Estimated by a model fitted to DFT

1. diamond (C), Fe_i interstitial beside S at a C site: ML-estimated HSE06 (remark: shallow levels aren't counted) transition level for -1/-2 relative to the VBM 5.24 eV
2. zinc-blende GaAs (F-43m), nearest-neighbour configuration of an interstitial Li atom and one Ti atom in place of a host Ga atom: estimated HSE06 pair binding energy at total charge +1 0.05 eV
3. zinc-blende BAs, N at an As site next to a Cr_i interstitial: surrogate HSE06 (remark: shallow levels aren't counted) thermodynamic 0/-1 level above the valence band 1.62 eV
4. TaN, vacancy-assisted Cd on N sites (with V_N), WC-type: ML-predicted r2SCAN migration barrier 4.26 eV
5. HfO2, C_Hf–V_Hf complex in charge state -4, polar orthorhombic: ML-estimated r2SCAN migration energy 3.23 eV
6. α-Al2O3, first-neighbour pair formed by Sn occupying one Al site and the In-on-Al substitution: ML-HSE06 fixed-charge binding energy for In_Al(0) + Sn_Al(-1) → In_Al–Sn_Al(-1) 0.24 eV
7. wurtzite AlN (P63mc), nearest-neighbor pair of a N_i interstitial and manganese substituting for aluminum: estimated HSE06 fixed-charge binding energy for Mn_Al(-1) + N_i(0) → Mn_Al–N_i(-1) 1.23 eV
8. wurtzite GaN, N at a site normally held by Ga immediately neighbouring the C_Ga substitutional defect: ML-predicted HSE06 (remark: shallow levels aren't counted) thermodynamic charge transition level (+3/+2) from the valence band 0.53 eV